# Neural-network predictions for possibly hypothetical materials

Calculations on Ba2CaZr3Te3O18 (R3m) with ML-DFT (r2SCAN) yield an ε(0) of 20. Calculations on Nd3AgGeSe7 (P63) with ML-r2SCANh yield an ε(0) of 16. Calculations on Na2SnAs2 (P-3m1) with ML-DFT (r2SCAN) yield an ε(0) of 23. With ML-DFT (r2SCAN), we obtain for Li6SeO6 (R-3) an ε(0) of 9. With ML-DFT (r2SCAN), we obtain for Cu4SiO6 (C222) an ε(0) of 9. Calculations on BaNbSe2N (P31) with ML-r2SCANh yield an ε(0) of 21. Calculations on sodium hexafluorohafnate (Na2HfF6) (P-3m1) with ML-DFT (r2SCAN) yield an ε(0) of 9. Calculations on Sr4Dy2Cu2SiTe6S4 (P1) with ML-r2SCAN and r2SCAN+rVV10 yield an ε(0) of 15. Calculations on Ca2ZnMoN4 (I-42m) with ML-DFT (r2SCAN) yield an ε(0) of 15. Calculations on palladium tetrafluoride (PdF4) (Fdd2) with ML-r2SCAN and HSE06 yield an ε(0) of 4.6. Calculations on Ca6ZrSi4 (P63mc) with ML-DFT (r2SCAN) yield an ε(0) of 22. With ML-DFT (r2SCAN), we obtain for Sr2CaWO6 (P1) an ε(0) of 19. Calculations on Ca2Mg6Ga3Cu7S16 (I222) with ML-DFT (r2SCAN) yield an ε(0) of 11. Calculations on Na5Ta2Nb3O15 (P4/mbm) with ML-DFT (r2SCAN) yield an ε(0) of 110. Calculations on CaGeO4 (P-1) with ML-DFT (r2SCAN) yield an ε(0) of 9. Calculations on CaSb2S4 (R-3m) with ML-r2SCAN+rVV10, with PBEsol+U's ε∞ yield an ε(0) of 66. Calculations on LiIrS2 (P2/c) with ML-DFT (r2SCAN) yield an ε(0) of 19. With ML-r2SCAN and r2SCAN+rVV10, we obtain for RuTeI2 (P-1) an ε(0) of 15. Calculations on Zr2ON2 (P1) with ML-r2SCANh yield an ε(0) of 26. Calculations on Zn5Cd15Re8N32 (P-42m) with ML-DFT (r2SCAN) yield an ε(0) of 13. Calculations on K5Mo4O14F (C2/c) with ML-r2SCAN0 yield an ε(0) of 7. With ML-r2SCAN and HSE06, we obtain for Bi2TiWO8 (P2221) an ε(0) of 57. With ML-r2SCAN+U and HSE06, we obtain for Ni2Ga2O5 (P2/m) an ε(0) of 10. Calculations on Ca2BiTl3O8 (R3m) with ML-DFT (r2SCAN) yield an ε(0) of 18.